Machine-learning estimates, not calculations

{"compound": "monoclinic hafnium(IV) oxide", "space_group": "No. 14", "system": "interstitial Cu next to W on the Hf site (Cu(i)–W(Hf))", "method": "ML-predicted HSE06 hybrid DFT", "E_b (isolated defects minus complex) for neutral defects [eV]": 0.96}